amorphous Al$_2$O$_3$-SiO$_2$-Na$_2$O-Li$_2$O (34.7 mol% SiO$_2$, 5 mol% Na$_2$O and 4.1 mol% Li$_2$O, balance Al$_2$O$_3$) by ML-r²SCAN+rVV10 (remark: a learned potential made the glass) => Young's modulus 115 GPa
B1 Fe1 Re1 in #62, B diffusion via vacancies, path: the easiest by ML-r²SCAN on a learned potential's paths => migration barrier 1.96 eV
Cs1 O8 Rb1 Re2(001) slab in #88 by ML-r2SCAN => ionization potential 7.73 eV
amorphous Si$_{0.71}$Al$_{0.29}$O$_x$N$_y$ (N/(N+O) = 0.07) by ML-r2SCAN (remark: a learned potential made the glass) => estimated gap with tail states 4.24 eV
amorphous Hf$_{0.53}$Al$_{0.29}$Y$_{0.18}$O$_x$N$_y$ (N/(N+O) = 0.17) by ML-r²SCAN with HSE06's shift (remark: a learned potential made the glass; this method failed a lab check) => estimated Tauc gap 4.22 eV
a-HfSiO$_4$/crystalline W$_3$MoC$_4$ interface by ML-r2SCAN (remark: a learned potential made the glass) => unrelaxed work of separation 0.84 J/m²
amorphous SiO$_2$-Na$_2$O-GeO$_2$ (22.2 mol% GeO$_2$ and 11.1 mol% Na$_2$O, balance SiO$_2$) by ML-r²SCAN with HSE06's shift (remark: a learned potential made the glass; this method failed a lab check) => estimated Tauc gap 5.48 eV
Ga2 O6 Zn3 in #160 by ML-HSE06, on the structure from r²SCAN+U => electronic permittivity 3.71